Read every value below as a machine-learned estimate of what the stated method would give, not as a calculation or measurement. Some random noise has been added.

For the relaxed interfacial work of separation for ZrSi (210) (FeB structure) covered first with an amount of Ti equivalent to 3/4 ML and then with Al (111) (remark: not checked against measurements), the ML-predicted r2SCAN value is about 3.3 J m-2.
The ML-predicted r2SCAN+rVV10 data give the interfacial work of separation for W (110) on SiO$_{2}$ (111) (α-cristobalite structure) with a sheet density of 1.0e15 C atoms per cm² where the two meet (remark: this method failed a lab check: a work of adhesion's change between two substrates) as 1.06 J m-2.
For NiAl (110) on TiO2-ended SrTiO$_{3}$ (001) (cubic perovskite structure) with an amount of Ti equivalent to 1/3 ML between them (remark: this method failed a lab check: a work of adhesion's change between two substrates), the film-substrate work of separation (including relaxation, with the impurity remaining on the surface where it is more stable) at the ML-predicted r2SCAN+rVV10 level of theory is about 2.4 J m-2.
The ML-predicted r2SCAN+rVV10 functional places the relaxed interfacial work of separation for an overlayer of Mg (0001) on B-ended VB$_{2}$ (0001) (aluminium diboride structure) with 11.0 atoms/nm² of H at the buried interface (remark: this method has passed no lab check, and failed one on pairs that react) at 1.0 J m-2.
